Machine-learning estimates for possibly hypothetical materials.

With ML-r²SCAN+U, we obtain for CuMoO₂ (R3̄m, #166) an average phonon frequency of 335 cm^-1.
Calculations on Cu₃VBr₄ (P4̄3m, #215) with ML-r²SCAN+rVV10 yield an average phonon frequency of 134 cm^-1.
Calculations on Ba₁₀Sr₅Sb₆O₆ (C2/m, #12) with ML-r²SCAN+rVV10 yield an average phonon frequency of 130 cm^-1.
With ML-r2SCAN, we obtain for Cu₂Si₃O₈ (P4₃32, #212) an average phonon frequency of 494 cm^-1.